Estimated by a model fitted to DFT

Within surrogate r2SCAN+rVV10, orthorhombic BaZnOS(001) covered by bcc Mo(111) (remark: this method failed a lab check: work of separation) is found to have a W_sep of 1.23 J/m^2. Within surrogate r2SCAN+rVV10, Mn5Si3-type Y5Si3(10-10) covered by cubic TmAu(110) is found to have a W_sep of 2.45 J/m^2. Within surrogate r2SCAN+rVV10, Fm-3m Ag(100) on Fm-3m Co2MnAl(100) is found to have a W_sep of 3.21 J/m^2. the C-terminated WC(0001) (tungsten carbide type)/Co(0001) interface was studied in surrogate r2SCAN+rVV10 (remark: this method has passed no lab check, and failed one on pairs that react), where its W_sep equals 6.31 J/m^2.